We used a machine-learned model to estimate what the named method would give for every value below; these are not calculations or measurements. Some random noise has been added.

Property: pairing energy (neutral pair from neutral constituents, energy released on pairing); system: the P-S pair (P_{O}–S_{O}) in α-stannous oxide (P4/nmm); ML-DFT-HSE06 value: 0.2 eV.
The ML-r2SCAN+rVV10 number for the relaxed separation work (lower of the values for leaving the impurity on the film or on the substrate) of ruthenium dioxide (110) coated with palladium (111), with zirconium at a dose of 7.7e14 cm^-2 at the boundary (remark: this method has passed no lab check, and failed one on pairs that react) is about 2.7 J m-2.
For the vacancy-dopant cluster Se2V in elemental silicon-I with scandium at an interstitial site attached (remark: all defects neutral), the incremental interstitial binding energy expected from ML-DFT-HSE06 is 2.5 eV.
For the interface between tungsten (110) and Ta-terminated tungsten carbide-structured tantalum nitride (10-12) containing 11.7 atoms/nm² of boron (remark: this method has passed no lab check, and failed one on pairs that react), the ML-r2SCAN+rVV10 relaxed interfacial work of separation is about 5.0 J m-2.
At the ML-DFT-r2SCAN level, the segregation energy (dopant energy at the best interface site minus that inside the semiconductor) for the boron-on-Ge substitution at the boundary between germanium (111) and a film of titanium monosilicide (remark: an idealized interface) is about -1.1 eV.
The ML-DFT-r2SCAN number for the segregation energy per atom (most stable interface position minus a position inside the semiconductor) of the chromium interstitial at the interface of SiGe (100) with an overlayer of Yb3Si5 (remark: an idealized interface) is about -1.51 eV.
